A fitted model's guesses for real and hypothetical materials (not calculations).

1. In(101)–Ta-terminated TaB2(0001) interface: ML-r²SCAN+rVV10 interfacial distance 2.38 Å
2. TiAl(101)–TiB(210) interface: ML-r²SCAN+rVV10 interfacial distance 1.81 Å
3. W(110) on C(111) (diamond structure): ML-r²SCAN+rVV10 interfacial distance 2.01 Å
4. Cu3Au(111) on ZrO2(111) (baddeleyite structure): ML-r²SCAN+rVV10 interfacial distance 1.88 Å